Machine-learning estimates, not calculations

Formula & Space group & System & Functional & Remark & Result \\
\hline
quartz (silicon(IV) oxide) & P3221 & H in an interstitial position adjacent to a Fe substitutional on Si (H_i–Fe_Si) & ML-estimated HSE & - & binding energy ((Fe_Si-H_i)⁰ formed from Fe_Si⁻¹ + H_i⁺¹, > 0 is attractive) 1.74 eV \\
rhombohedral lanthanum aluminium oxide & R-3c & Na substitutional on Al adjacent to a N substitutional on O (Na_Al–N_O) & ML-HSE & shallow levels aren't counted & transition level (+5/+3) above Ev 0.27 eV \\
CuAu-I ordered InGaAs2 & P-4m2 & Si on As's site next to W on Ga's site, an ordered alloy & estimated HSE & - & binding energy ((Si_As-W_Ga)⁺¹ formed from Si_As⁻¹ + W_Ga⁺², > 0 is attractive) 0.82 eV \\
polar orthorhombic hafnium(IV) oxide & Pca21 & Mo substitutional on Hf adjacent to an Al substitutional on Hf (Mo_Hf–Al_Hf) & ML-estimated HSE & - & binding energy (Fermi level at the host's own trapped hole's level, > 0 is attractive) 0.17 eV \\
zinc blende ZnSe & F-43m & C hopping between interstitial positions, +4 charge state & ML-r²SCAN & - & migration barrier 1.42 eV \\
monoclinic ZrO2 & P21/c & Zn on Zr's site next to interstitial Cr & ML-predicted HSE & - & binding energy (neutral pair from neutral constituents, > 0 is attractive) 6.13 eV \\
beta-Si3N4 & P63/m & Ca on Si's site next to Lu on Si's site & surrogate HSE & - & binding energy ((Ca_Si-Lu_Si)⁻³ formed from Ca_Si⁻² + Lu_Si⁻¹, > 0 is attractive) -1 eV \\
theta-Al2O3 & C2/m & S on O's site next to interstitial Be & ML-HSE & - & binding energy (neutral pair from neutral constituents, > 0 is attractive) 0.29 eV \\